Al2O3 with a largely disordered Ta3Ca metal gate by ML-r2SCAN meta-GGA (remark: a learned potential made the glass) → rigid work of separation 3.99 J m⁻²
amorphous S68Mg16Y16 oxide by ML-r2SCAN meta-GGA (remark: a learned potential made the glass) → predicted electronic gap counting tail states 4.43 eV
V3CaLiO9 (P-1), Ca–Li antisite pair, charge: 0 by ML-r2SCAN meta-GGA → site-exchange energy for two neighboring atoms 0.71 eV
IrNi3Th8Se4 (R-3m), V_{Ni}^{×}, at the Ni-rich extreme by ML-r²SCAN+rVV10 → E_form 1.62 eV
(011) Nb3ScMgS2 surface (Cmcm) by ML-r2SCAN meta-GGA → surface energy per unit area 1.38 J m⁻²
CuMn3AsP3 (Pm) by ML-HSE06 hybrid DFT → predicted E_g 0.00 eV
P4/nmm SrHBr(001) on Im-3m W(110) by ML-r²SCAN+rVV10 (remark: this method failed a lab check) → interface separation energy 0.69 J m⁻²
interface of ZnxCd1−xSe (x = 0.125) with ZnSe1−xTex (x = 0.75) on GaAs(001) by ML-HSE06+SOC (remark: this method failed a lab check) → barrier height for holes going from the first layer to the second layer -0.79 eV
ordered Hf0.5Ti1.5P (I4mm), V_{Hf}^{×}, at the Hf-rich extreme by ML-r2SCAN meta-GGA → E_form 3.42 eV
interface of BaHfxTi1−xO3 (x = 0.75) with CaTiO3 on BaSn0.75Ge0.25O3(001) by an ML model of a dielectric-dependent hybrid+SOC (remark: this method failed a lab check) → barrier height for electrons going from the first layer to the second layer -0.53 eV
interface of β-AlInxGa1−xO3 (x = 0.25) with β-AlGaO3 on β-Al0.5Ga1.5O3(001) by an ML model of a dielectric-dependent hybrid+SOC (remark: this method failed a lab check) → barrier height for electrons going from the first layer to the second layer 0.41 eV
In4CdAs4S (R3m), V_{Cd}, Δμ at the growth limit of lowest defect ΔH_f by ML-r²SCAN with HSE06 band edges (remark: further charges may be stable) → midgap formation energy 1.84 eV
a-Al-Hf-Si-O (cation ratio Al:Hf:Si = 46:36:18) by ML-r²SCAN+rVV10 (remark: a learned potential made the glass) → mass density 5.58 g/cm3
AlO0.33N0.78 on monolayer WSe2 by ML-r²SCAN with hybrid band edges (remark: a learned potential made the glass; this method failed a lab check) → ΔE_c (insulator relative to the semiconductor) 0.95 eV
cubic BaF2 (111)/cubic CaO (100) by ML-r²SCAN+rVV10 (remark: this method failed a lab check) → interface separation energy 0.48 J m⁻²
1T-TaSe2/monolayer WSi2N4 contact by ML-r²SCAN+rVV10 → unrelaxed W_sep 0.31 J m⁻²